Estimates from a network trained on simulations for materials that may not exist

Crystal, Theory, Remark, Valence band lineup (first layer measured from the second layer) [eV]
In0.1875Al0.1875Ga0.625As0.3125Sb0.6875/In0.25Ga0.75As0.75Sb0.25 on GaSb(001), ML-HSE06 + SOC, this method failed a lab check, 0.01
InGaAs (18.75% In)/AlAsP (56.25% P) heterostructure on AlP(110), ML-HSE06 + SOC, this method failed a lab check, 1.10
ZnCdS (31.25% Zn)/Zn0.1875Mg0.8125S0.875Se0.125 heterostructure on GaAs(110), ML-HSE06 + SOC, this method failed a lab check, 0.60
In0.9375Al0.0625As/In0.75Al0.25As on InAs(110), ML-HSE06 + SOC, this method failed a lab check, 0.04
AlAsSb (87.5% Sb)/InP heterostructure on GaSb(001), ML-HSE06 + SOC, this method failed a lab check, 0.37
In0.125Al0.4375Ga0.4375As/InAlAs (25% In) heterostructure on GaAs(001), ML-HSE06 + SOC, this method failed a lab check, 0.13
Al0.625Ga0.375As0.0625Sb0.9375/InAlSb (25% In) heterostructure on GaSb(110), ML-HSE06 + SOC, this method failed a lab check, -0.09
Al0.3125Ga0.6875As/AlAs0.75P0.25 on InP(001), ML-HSE06 + SOC, this method failed a lab check, 0.45
SiGe (37.5% Ge)/SiGe (43.75% Ge) heterostructure on Ge(110), ML-HSE06 + SOC, this method failed a lab check, -0.03
Al0.8125Ga0.1875P/Hg0.125Mg0.875S on GaP(001), ML-HSE06 + SOC, this method failed a lab check, 1.14
InAlSb (75% In)/In0.3125Al0.3125Ga0.375Sb heterostructure on GaSb(110), ML-HSE06 + SOC, this method failed a lab check, 0.17
GaAsSb (93.75% Sb)/In0.0625Al0.9375As0.125P0.875 heterostructure on AlAs(001), ML-HSE06 + SOC, this method failed a lab check, 1.83